Provenance: each value below was estimated by a machine-learned model emulating the named method, and none was calculated or measured. Some random noise has been added.

The ML-r2SCAN number for the segregation energy (dopant energy at the best interface site minus that inside the semiconductor) of the In_Si substitutional defect at the junction of Ca and Si (001) (remark: an idealized interface) is -1.8 eV.
Property: interfacial segregation energy (energy at the preferred interface site, taking the semiconductor interior as zero); system: Se on the Si sublattice located at the SiGe (001)/ScGe boundary (remark: an idealized interface); ML-r2SCAN value: about -1.0 eV.
The ML-r2SCAN data give the energy of segregation (dopant at the optimal interface site minus dopant in the semiconductor) for the Se_Ge substitutional defect sitting between the YSb (rock salt) film and the Ge (001) surface (remark: an idealized interface) as -2.7 eV.
In the case of one Co atom in an interstitial position at the junction of NbAl3 and Si (001) (remark: an idealized interface), the minimum segregation energy (interface minus semiconductor interior, at the most favourable site) from ML-r2SCAN is -1.6 eV.
What does ML-r2SCAN give for the minimum segregation energy (interface minus semiconductor interior, at the most favourable site) of substitutional Be at the junction of Mg and SiGe (110) (remark: an idealized interface)? -1.0 eV.
In the case of interstitial vanadium at the plane of contact between Yb (fcc) and Ge (111) (remark: an idealized interface), the interface segregation energy from ML-r2SCAN is about -3.0 eV.
Applied to N on the Si sublattice at the interface between WB and Si (001) (remark: an idealized interface), ML-r2SCAN gives the best-site segregation energy as about -2.7 eV.
This section concerns an interface between VSi2 and Ge (111) containing Ta at an interstitial site (remark: an idealized interface), whose segregation energy (negative when the best interface site is more stable than a site inside the semiconductor) in ML-r2SCAN is -4.0 eV.
This section concerns an interface between TiCu2Al and Si (110) containing a single Se atom replacing Si (remark: an idealized interface), whose interface segregation energy (lowest-energy interface site minus semiconductor bulk site) in ML-r2SCAN is -2.50 eV.
The value we adopt for the ML-r2SCAN segregation energy (best interface site versus semiconductor bulk, negative values favour pile-up) of the PtSi/SiGe (110) heterointerface hosting the Zr interstitial (remark: an idealized interface) is -2.5 eV.
With the ML-r2SCAN functional, the segregation energy per dopant atom for Sc at an interstitial site at the interface between ZrH and Si (110) (remark: an idealized interface) works out to -2.6 eV.
With ML-r2SCAN, the dopant segregation energy for the Sn/Si (001) heterointerface hosting an interstitial Cr atom (remark: an idealized interface) is -0.78 eV.
Question: For an interstitial N atom at the interface that Si (111) forms with ScIr (remark: an idealized interface), what is the interface segregation energy in ML-r2SCAN? Answer: -2.31 eV.
The predicted segregation energy per dopant atom for a substitutional Si atom at the interface that Ge (001) forms with V (bcc) (remark: an idealized interface), using ML-r2SCAN, is -0.2 eV.
ML-r2SCAN | a single Ti interstitial at the interface of Ru (hcp) on Si (111) (remark: an idealized interface) | interfacial segregation energy | about -2.6 eV
In this work, the segregation energy for an extra Hf atom between lattice sites at the buried interface of Hf5Ge3-covered Si (001) (remark: an idealized interface) at the ML-r2SCAN level is -3.2 eV.
The best-site segregation energy (interface minus semiconductor interior) for a single S atom replacing Si at the buried interface of TiPt8-covered Si (110) (remark: an idealized interface), according to ML-r2SCAN, is about -2.0 eV.
